A fitted model's guesses for known or invented materials (not first-principles results).

| compound | symmetry | theory | remark | highest optical phonon frequency at Γ [cm^-1] |
|---|---|---|---|---|
| KBrO3 | R3m | ML-r2SCAN | without LO-TO splitting | 810 |
| BiCa2Mo3O10 | #15 | ML-r2SCAN | without LO-TO splitting | 757 |
| BaBeI6Na2 | #36 | ML-r2SCAN+rVV10 | without LO-TO splitting | 397 |
| AgAs2CoLa2O2 | #115 | ML-r2SCAN | without LO-TO splitting | 424 |
| Pt2VO6 | C2/m | ML-r2SCAN | without LO-TO splitting | 690 |
| BiSe2Tl | #166 | ML-r2SCAN+rVV10 | without LO-TO splitting | 149 |
| GaP5Sr6 | #193 | ML-r2SCAN | without LO-TO splitting | 350 |
| MoO7Te2 | #31 | ML-r2SCAN+rVV10 | without LO-TO splitting | 958 |
| AuS8Sc5 | #216 | ML-r2SCAN+rVV10 | without LO-TO splitting | 379 |
| Al4As4CdS | #31 | ML-r2SCAN | without LO-TO splitting | 423 |
| HfZr2Se6 | P-3m1 | ML-r2SCAN+rVV10 | without LO-TO splitting | 254 |
| Co6Ge2C | P4/mmm | ML-r2SCAN | without LO-TO splitting | 620 |
| MgCo6Si6 | I41md | ML-r2SCAN | without LO-TO splitting | 496 |
| CaIn2Se4 | #70 | ML-r2SCANh | without LO-TO splitting | 254 |
| As2GaK2Li | #64 | ML-r2SCAN | without LO-TO splitting | 343 |
| F6GaSc | #148 | ML-r2SCAN | without LO-TO splitting | 620 |
| As3B4P | #25 | ML-r2SCAN+rVV10 | without LO-TO splitting | 773 |
| K2Li4O6U | #164 | ML-r2SCAN | without LO-TO splitting | 727 |
| Cr2P2H4CSeO12 | Cc | ML-r2SCAN+U | without LO-TO splitting | 3775 |
| NbO5P | #9 | ML-r2SCAN | without LO-TO splitting | 1163 |
| BMo2Pt | #194 | ML-r2SCAN | without LO-TO splitting | 625 |
| Bi4CaS7 | #8 | ML-r2SCAN+rVV10 | without LO-TO splitting | 300 |
| CdZn2Te2S | Cmc21 | ML-r2SCAN+rVV10 | without LO-TO splitting | 294 |
| Al4O12Sn3 | #1 | ML-r2SCAN | without LO-TO splitting | 829 |
| RbLaSiSe4 | C2/m | ML-r2SCAN+rVV10 | without LO-TO splitting | 463 |
| As2Te2Se | P21/c | ML-r2SCAN+rVV10 | without LO-TO splitting | 252 |
| CrCuF5 | #15 | ML-r2SCAN+U | without LO-TO splitting | 636 |
| ClOP | #4 | ML-r2SCAN+rVV10 | without LO-TO splitting | 929 |
| Cl4GaK | #19 | ML-r2SCAN+rVV10 | without LO-TO splitting | 383 |
| IrO5Ti2 | #15 | ML-r2SCAN | without LO-TO splitting | 732 |
| Bi2Ca4CdK2O12Pb | #9 | ML-r2SCAN | without LO-TO splitting | 586 |
| O4Pr3S8Ta3 | #14 | ML-r2SCAN+U | without LO-TO splitting | 721 |